ML estimates for known or invented materials.

We ran ML-r2SCAN on a (021) slab of ScPtCu2 in Pmmn, no. 59 and found that its N adsorption energy (r2SCAN) is -0.52 eV.